Approximate values from a learned model for possibly hypothetical materials (not simulated directly)

ML-r2SCAN meta-GGA run on monoclinic Sr12Th9Zn4Ge6O46 (C2, No. 5) finished: energy separation to the next conduction band = 0.52 eV
ML-r2SCAN meta-GGA run on hexagonal Ti4SiC2 (P6_3/mmc, No. 194) finished: elastic modulus c11 = 352 GPa
ML-r²SCAN+rVV10 shifted to the HSE06 gap run on Cs3Ge3Te4Br8Cl5 (Amm2) finished: predicted absorption onset energy minus bandgap = 0.219 eV
ML-r²SCAN shifted to the HSE06 gap run on orthorhombic Fe3SbO7 (Cmcm, No. 63) finished: refractive index at 589 nm = 2.32